Estimated by a model fitted to DFT

{"formula": "D0a Cu3Al (100)/SiO2 (101) [I-42d]", "xc": "ML-predicted r²SCAN+rVV10", "remark": "this method failed a lab check: work of separation", "W_sep [J m-2]": 1.81}
{"formula": "Ta (110)/δ-MoN-structured MoN (10−11)", "xc": "ML-predicted r²SCAN+rVV10", "remark": "this method has passed no lab check, and failed one on pairs that react", "W_sep [J m-2]": 4.62}
{"formula": "δ-TaNi3 (010)/rhombohedral HgIn (11-20)", "xc": "ML-predicted r²SCAN+rVV10", "W_sep [J m-2]": 3.19}
{"formula": "Fm-3m CrN(100) on P4/nmm SrHCl(001)", "xc": "ML-predicted r²SCAN+rVV10", "W_sep [J m-2]": 0.53}
{"formula": "tetragonal MoSi2 (110)/trigonal ZrSe2 (0001)", "xc": "ML-predicted r²SCAN+rVV10", "remark": "this method failed a lab check: work of separation", "W_sep [J m-2]": 0.83}
{"formula": "CuPd (110)/Ti-ended tetragonal perovskite-structured PbTiO3 (100)", "xc": "ML-predicted r²SCAN+rVV10", "remark": "this method failed a lab check: a work of adhesion's change between two substrates", "W_sep [J m-2]": 1.35}
{"formula": "C2/m Gd3BiO3(100) on Pbca PdS2(001)", "xc": "ML-predicted r²SCAN+rVV10", "W_sep [J m-2]": 1.15}
{"formula": "tetragonal Ba2OTe (001)/cubic Si (111)", "xc": "ML-predicted r²SCAN+rVV10", "W_sep [J m-2]": 0.79}
{"formula": "Cd (0001)/wurtzite-structured BeO (11−20)", "xc": "ML-predicted r²SCAN+rVV10", "remark": "this method failed a lab check: a work of adhesion's change between two substrates", "W_sep [J m-2]": 0.35}
{"formula": "P63/mmc AuSn(10-10) on P63/mmc Hf(0001)", "xc": "ML-predicted r²SCAN+rVV10", "W_sep [J m-2]": 3.04}
{"formula": "monoclinic MoO2 (100)/1:2 ordered perovskite Ba3MgNb2O9 (0001)", "xc": "ML-predicted r²SCAN+rVV10", "remark": "this method failed a lab check: work of separation", "W_sep [J m-2]": 1.42}
{"formula": "face-centered cubic Pt (110)/orthorhombic Ru2Si (010)", "xc": "ML-predicted r²SCAN+rVV10", "W_sep [J m-2]": 4.24}